Machine-learning estimates, not calculations

Within ML-predicted r2SCAN+rVV10, Fe(111) deposited on AlB2-type YSi2(11-20) is found to have a work of separation of 3.69 J/m².
WSi2(001) deposited on ThNi2(10-11) was studied in ML-predicted r2SCAN+rVV10, where its work of separation equals 3.51 J/m².
Pb(111) deposited on Ar(111) was studied in ML-predicted r2SCAN+rVV10 (remark: this method failed a lab check: work of separation), where its work of separation equals 0.17 J/m².
Er(10-10) deposited on ZrSiS(001) was studied in ML-predicted r2SCAN+rVV10, where its work of separation equals 2.12 J/m².
VIr3(111) deposited on Ag3Sn(100) was studied in ML-predicted r2SCAN+rVV10, where its work of separation equals 2.83 J/m².
Within ML-predicted r2SCAN+rVV10, HoHg(110) deposited on Nb5Si3(101) is found to have a work of separation of 2.85 J/m².
ThP(100) deposited on BaSnO3(100) was studied in ML-predicted r2SCAN+rVV10 (remark: this method failed a lab check: work of separation), where its work of separation equals 2.44 J/m².
Within ML-predicted r2SCAN+rVV10, Y2BiO2(001) deposited on CuBSe2(101) (remark: this method failed a lab check: work of separation) is found to have a work of separation of 1.93 J/m².